Ce(111) on Ca-ended CaSnO3(010) (orthorhombic perovskite structure) | ML-r2SCAN+rVV10 (remark: this method failed a lab check) | reversible work per unit area to separate the interface into two free surfaces: 1.53 J/m2
Ag(001) bonded to LiNbO3(11−20) | ML-r2SCAN+rVV10 (remark: this method failed a lab check) | reversible work per unit area to separate the interface into two free surfaces: 0.65 J/m2
Ti(0001) on Ta2C(01−12) (anti-CdI2 structure) | ML-r2SCAN+rVV10 (remark: this method failed a lab check) | reversible work per unit area to separate the interface into two free surfaces: 4.46 J/m2
Ag(111) bonded to Si-terminated La2SiO5(010) | ML-r2SCAN+rVV10 (remark: this method failed a lab check) | reversible work per unit area to separate the interface into two free surfaces: 0.64 J/m2
Hf(0001) bonded to Ti-terminated Ti2SnC(0001) | ML-r2SCAN+rVV10 (remark: this method failed a lab check) | reversible work per unit area to separate the interface into two free surfaces: 4.16 J/m2
K(110) bonded to β-gallia-structured Ga2O3(010) | ML-r2SCAN+rVV10 (remark: this method failed a lab check) | reversible work per unit area to separate the interface into two free surfaces: 1.26 J/m2
Ni(001) on WO2(100) (tugarinovite structure) | ML-r2SCAN+rVV10 (remark: this method failed a lab check) | reversible work per unit area to separate the interface into two free surfaces: 2.39 J/m2
Ni(111) bonded to CoSi(110) | ML-r2SCAN+rVV10 (remark: this method failed a lab check) | reversible work per unit area to separate the interface into two free surfaces: 3.91 J/m2
Rh(001) bonded to HfC(001) | ML-r2SCAN+rVV10 (remark: this method failed a lab check) | reversible work per unit area to separate the interface into two free surfaces: 3.80 J/m2
Sb(0001) bonded to O-terminated PdCoO2(0001) | ML-r2SCAN+rVV10 (remark: this method failed a lab check) | reversible work per unit area to separate the interface into two free surfaces: 1.52 J/m2
Re(0001) bonded to HfGeO4(112) | ML-r2SCAN+rVV10 (remark: this method failed a lab check) | reversible work per unit area to separate the interface into two free surfaces: 2.17 J/m2
Pt(111) bonded to brookite-structured TiO2(110) | ML-r2SCAN+rVV10 (remark: this method failed a lab check) | reversible work per unit area to separate the interface into two free surfaces: 0.87 J/m2